ML-r2SCAN+rVV10 with HSE06 band edges gives Pna21 MgGeN2(100) on F-43m ScPdSb(100) a ΔEc (MgGeN₂ relative to ScPdSb) of 1.25 eV.
ML-r2SCAN+rVV10 with HSE06 band edges gives the CaGa₄O₇(110)/CdTe(100) heterointerface a ΔEc (CaGa₄O₇ relative to CdTe) of 0.66 eV.
ML-r2SCAN+rVV10 with HSE06 band edges gives the AlP(110)/BaO₂(001) heterointerface a ΔEc (AlP relative to BaO₂) of -1.03 eV.
ML-r2SCAN+rVV10 with HSE06 band edges gives the CaHI(001)/Li₂S(111) heterointerface a ΔEc (CaHI relative to Li₂S) of -1.89 eV.
ML-r2SCAN+rVV10 with HSE06 band edges predicts that the CuBr(100)/Si(100) heterointerface has a ΔEc (CuBr relative to Si) of 0.63 eV.
ML-r2SCAN+rVV10 with HSE06 band edges predicts that the Cu₂CdSnTe₄(101)/CuGaSe₂(110) heterointerface has a ΔEc (Cu₂CdSnTe₄ relative to CuGaSe₂) of -0.42 eV.
ML-r2SCAN+rVV10 with HSE06 band edges predicts that the Sr₃Ti₂O₇(001)/BP(110) heterointerface has a ΔEc (Sr₃Ti₂O₇ relative to BP) of 1.64 eV.
ML-r2SCAN+rVV10 with HSE06 band edges predicts that the hexagonal BN(0001)/hexagonal Si₃N₄(0001) heterointerface has a ΔEc (BN relative to Si₃N₄) of -1.30 eV.
ML-r2SCAN+rVV10 with HSE06 band edges gives the RbLaS₂(10-14)/As₂Te₃(100) heterointerface a ΔEc (RbLaS₂ relative to As₂Te₃) of 1.99 eV.
ML-r2SCAN+rVV10 with HSE06 band edges predicts that the tetragonal PbTiO₃(210)/YScO₃(001) heterointerface has a ΔEc (PbTiO₃ relative to YScO₃) of -2.77 eV.
ML-r2SCAN+rVV10 with HSE06 band edges gives the triclinic HfZrO₄(001) [baddeleyite (001)]/InGaN₂(010) [wurtzite (10-10)] heterointerface a ΔEc (HfZrO₄ relative to InGaN₂) of 1.92 eV.
ML-r2SCAN+rVV10 with HSE06 band edges predicts that Fm-3m LiI(110) on P63/mmc ScAl3C3(0001) has a ΔEc (LiI relative to ScAl₃C₃) of 1.11 eV.
ML-r2SCAN+rVV10 with HSE06 band edges gives the hexagonal GaN(10-10)/KCuO₂(010) heterointerface a ΔEc (GaN relative to KCuO₂) of 0.74 eV.
ML-r2SCAN+rVV10 with HSE06 band edges gives C2/c LuNbO4(010) on I4/mmm Ca4Sb2O(001) a ΔEc (LuNbO₄ relative to Ca₄Sb₂O) of -0.69 eV.
ML-r2SCAN+rVV10 with HSE06 band edges gives the AlGaAs₂(100) [zincblende (110)]/BiO₂(100) heterointerface a ΔEc (AlGaAs₂ relative to BiO₂) of 0.73 eV.
ML-r2SCAN+rVV10 with HSE06 band edges predicts that R-3 MgTiO3(01-12) on P31c Si3Sb4(10-10) has a ΔEc (MgTiO₃ relative to Si₃Sb₄) of 0.65 eV.
ML-r2SCAN+rVV10 with HSE06 band edges predicts that the ferroelectric orthorhombic ZrO₂(110)/Cu₂SiSe₃(010) heterointerface has a ΔEc (ZrO₂ relative to Cu₂SiSe₃) of 0.40 eV.
ML-r2SCAN+rVV10 with HSE06 band edges predicts that the cubic CsPbBr₃(110)/NdOCl(001) heterointerface (remark: 4f levels left out) has a ΔEc (CsPbBr₃ relative to NdOCl) of -2.56 eV.
ML-r2SCAN+rVV10 with HSE06 band edges predicts that the NdScO₃(100)/ZnCr₂O₄(100) heterointerface (remark: 4f levels left out) has a ΔEc (NdScO₃ relative to ZnCr₂O₄) of 1.00 eV.
ML-r2SCAN+rVV10 with HSE06 band edges predicts that the CsBr(100)/Sb₂S₃(100) heterointerface has a ΔEc (CsBr relative to Sb₂S₃) of 2.58 eV.
ML-r2SCAN+rVV10 with HSE06 band edges predicts that the Hf₂N₂S(0001)/AlInAs₂(001) [zincblende (100)] heterointerface has a ΔEc (Hf₂N₂S relative to AlInAs₂) of -0.61 eV.
ML-r2SCAN+rVV10 with HSE06 band edges gives the AgInSe₂(110)/Mg₂V₂O₇(010) heterointerface a ΔEc (AgInSe₂ relative to Mg₂V₂O₇) of -0.47 eV.
ML-r2SCAN+rVV10 with HSE06 band edges gives the SrMg₂N₂(0001)/Rb₂SnCl₆(111) heterointerface, lattice match 2 a ΔEc (SrMg₂N₂ relative to Rb₂SnCl₆) of 2.11 eV.
ML-r2SCAN+rVV10 with HSE06 band edges predicts that the WSe₂(0001)/AgSbF₆(100) heterointerface has a ΔEc (WSe₂ relative to AgSbF₆) of 0.44 eV.